Estimated by a model fitted to DFT

surrogate HSE06 gives a Na_In substitution paired with tin at an indium site in ZB InP a binding energy (positive if they attract) (Fermi level at the valence band's top) of 0.25 eV.
surrogate HSE06 predicts that the first-neighbour pair formed by Al substituting for Mo and an empty Mo lattice site in bulk 2H-MoS2 has a binding energy of the -2 complex of 0.88 eV.
ML-estimated HSE06 gives Ge occupying one Si site paired with W substituting for Si at nearest-neighbour distance in 4H-SiC a charge-conserving binding energy for Ge_Si(0) + W_Si(-1) → Ge_Si–W_Si(-1) of -0.09 eV.
ML-HSE06 predicts that the 1NN complex of B on the Ga sublattice with substitutional S on the As site in zinc-blende GaAs (F-43m) has a neutral-state association energy of -0.27 eV.
ML-predicted HSE06 predicts that the first-neighbour pair formed by one Ti atom in place of a host Si atom and the Pt_Si substitutional defect in silicon has an energy gain upon Pt_Si(0) + Ti_Si(0) → Pt_Si–Ti_Si(0) of 0.58 eV.
ML-estimated HSE06 predicts that a complex of a single La atom replacing Ti and a single Mo atom replacing Ti at nearest-neighbour separation in tetragonal SrTiO3 has an energy gain upon La_Ti(0) + Mo_Ti(+2) → La_Ti–Mo_Ti(+2) of -0.03 eV.
estimated HSE06 predicts that a Li_i interstitial beside interstitial H in monoclinic HfO2 (P21/c) has a defect-pair binding energy for H_i(+1) + Li_i(+1) → H_i–Li_i(+2) of -0.09 eV.
surrogate HSE06 predicts that Be occupying one Al site adjacent to Sn on the Al sublattice in sapphire (Al2O3) has a neutral binding energy of 5.53 eV.
estimated HSE06 predicts that a Ta_Zr substitution next to interstitial Li in HfZrO4 (Pc) (an ordered alloy) has a complex binding energy with E_F at mid-gap of -0.04 eV.
surrogate HSE06 predicts that Be at an interstitial site as a nearest neighbour of the Hf_Ga substitutional defect in hexagonal GaN has a binding energy with pair and constituents neutral of -0.18 eV.
ML-predicted HSE06 predicts that a Ca_B substitution paired with substitutional Cl on the N sublattice in c-BN has a charge-conserving binding energy for Ca_B(-1) + Cl_N(+1) → Ca_B–Cl_N(0) of 1.7 eV.
estimated HSE06 gives Zr substituting for Si paired with a single Sn atom replacing Si at nearest-neighbour distance in β-Si3N4 (P63/m) a binding energy of the 0 complex of -0.09 eV.
surrogate HSE06 gives F on O's site next to interstitial Fe in beta-Ga2O3 (C2/m) a neutral complex dissociation energy of 0.15 eV.
ML-predicted HSE06 predicts that La on the Zr sublattice and N at an interstitial site side by side in monoclinic ZrO2 (P21/c) has a binding energy of the complex formed via La_Zr(-1) + N_i(+1) → La_Zr–N_i(0) of 0.7 eV.
estimated HSE06 predicts that the Na_W-Nb_W complex in bulk 2H-WS2 has a binding energy of the complex formed via Na_W(-1) + Nb_W(-1) → Na_W–Nb_W(-2) of -0.19 eV.
estimated HSE06 predicts that N on O's site next to interstitial F in alpha-SnO has a fixed-charge binding energy (q = -2) of -0.08 eV.